Estimated by a model fitted to DFT

| Compound | Symmetry | System | Theory | Pairing energy for neutral pair from neutral constituents (positive means attraction) [eV] |
|---|---|---|---|---|
| monoclinic HfO2 | P21/c | P on Hf's site next to interstitial Cu | ML-predicted HSE06 | 2.78 |